Task: estimate the ML-r2SCAN+rVV10 result for CuRbTe [C2/m].
Answer: electron effective mass m* 0.247 m0

Q: What does ML-HSE06 with spin–orbit coupling give for GaSb0.75P0.25/Ga0.9375Al0.0625As (substrate: InAs(001)) (remark: this method failed a lab check)?
A: The hole barrier from GaP0.25Sb0.75 into Al0.0625Ga0.9375As is 0.21 eV.

Task: estimate the ML-r2SCAN+U result for a Se2Mn3O8(01-1) slab [P-1] (from the bulk band edges).
Answer: IP 5.77 eV

Task: estimate the ML-DFT-r2SCAN result for In solute in Ti at 750 K.
Answer: free energy change per solute atom on segregation from the bulk to grain boundaries -0.23 eV